Estimated by a model fitted to DFT

| compound | method | remark | ideal work of separation (W<sub>sep</sub>) [J/m2] |
|---|---|---|---|
| Im-3m V (100) deposited on P6<sub>3</sub>/mmc Zr (10-10) | estimated r2SCAN+rVV10 | - | 3.85 |
| P6<sub>3</sub>/mmc V<sub>2</sub>AlC (0001) deposited on Pm-3m VIr<sub>3</sub> (110) | estimated r2SCAN+rVV10 | - | 5.84 |
| I-42d ZnGeP<sub>2</sub> (110) deposited on Fm-3m CaF<sub>2</sub> (110) | estimated r2SCAN+rVV10 | - | 0.74 |
| I4/mmm Ca<sub>4</sub>As<sub>2</sub>O (101) deposited on P-3m1 CaI<sub>2</sub> (0001) | estimated r2SCAN+rVV10 | - | 0.27 |
| Cmcm YGe (010) deposited on P-6m2 TaN (11-20) | estimated r2SCAN+rVV10 | - | 2.97 |
| P-62m TaN (11-20) deposited on Fm-3m NaCl (100) | estimated r2SCAN+rVV10 | this method failed a lab check: work of separation | 0.28 |
| Fm-3m Al (111) deposited on Pm-3m ScPt<sub>3</sub> (110) | estimated r2SCAN+rVV10 | - | 4.57 |
| P4/nmm BaHBr(001) on P42/mnm MgSb2O6(001) | estimated r2SCAN+rVV10 | - | 0.76 |